Wherever a method is named below, the value is a machine-learned estimate of what it would give, not a calculation or measurement. Some random noise has been added.

Using estimated r2SCAN, we find that the segregation energy (best interface site versus semiconductor bulk, negative values favour pile-up) for B at an interstitial site in the interfacial region of Hf5Si3/Si(111) (remark: an idealized interface) is -3.2 eV.
When one Ni atom in an interstitial position placed at the RuZn3-on-Si(001) interface (remark: an idealized interface) is treated with estimated r2SCAN, the interface segregation energy is -1.7 eV.
Next is Al on the Ge sublattice at the plane of contact between Rh (fcc) and Ge(001) (remark: an idealized interface), where estimated r2SCAN puts the dopant segregation energy at -1.2 eV.
[estimated r2SCAN] The interface segregation energy (lowest-energy interface site minus semiconductor bulk site) for the Co_i defect in the interfacial region of Zr5Si3/Si(111) (remark: an idealized interface) is about -2.6 eV.
The estimated r2SCAN data give the minimum segregation energy (interface minus semiconductor interior, at the most favourable site) for the Cu (fcc)/SiGe(110) heterointerface hosting In on a host lattice site (remark: an idealized interface) as -0.7 eV.
What does estimated r2SCAN give for the segregation energy (energy change on moving the dopant from inside the semiconductor to its most stable interface site) of Ag at an interstitial site sitting between the Pt (fcc) film and the Si(110) surface (remark: an idealized interface)? -2.5 eV.
With the estimated r2SCAN functional, the segregation energy (negative when the best interface site is more stable than a site inside the semiconductor) for the Hf interstitial at the interface of IrGe on SiGe(110) (remark: an idealized interface) works out to about -3.0 eV.
The interface segregation energy (referenced to the dopant inside the semiconductor, negative if the best interface site attracts it) obtained with estimated r2SCAN for an interstitial C atom at the boundary between Si(111) and a film of La4Rh3 (remark: an idealized interface) is -2.10 eV.
For the interface segregation energy (referenced to the dopant inside the semiconductor, negative if the best interface site attracts it) of one O atom in an interstitial position at the boundary between SiGe(001) and a film of Re (remark: an idealized interface), estimated r2SCAN yields about -0.81 eV.
Question: For one Sc atom in an interstitial position sitting between the Er (hcp) film and the Si(110) surface (remark: an idealized interface), what is the best-site segregation energy (interface minus semiconductor interior) in estimated r2SCAN? Answer: -3.2 eV.
If estimated r2SCAN is used for the Mo2C (ζ-Fe2N type)/Si(110) interface with an extra Ni atom between lattice sites (remark: an idealized interface), the resulting segregation energy is -1.4 eV.
Result for P occupying one Si site at the interface of Si(110) with an overlayer of Yb (remark: an idealized interface), estimated r2SCAN level, energy of segregation (dopant at the optimal interface site minus dopant in the semiconductor): about -1.1 eV.
For a system consisting of the Pd interstitial at the Nb/Ge(001) interface (remark: an idealized interface), the estimated r2SCAN bulk-to-interface transfer energy (dopant energy at the best interface site minus that in the semiconductor) is about -2.2 eV.
Turning to Li on Ge(111) with substitutional As at the interface (remark: an idealized interface), the estimated r2SCAN solute segregation energy (energy with the dopant at its preferred interface site less that with it in the semiconductor) amounts to about -1.0 eV.
Entry for an interface between Re and Si(001) containing the Mo interstitial (remark: an idealized interface): estimated r2SCAN best-site segregation energy (interface minus semiconductor interior) = about -2.14 eV.
The estimated r2SCAN segregation energy (dopant energy at the best interface site minus that inside the semiconductor) for Mo at an interstitial site at the junction of NbNi3 and Si(001) (remark: an idealized interface) is -2.4 eV.
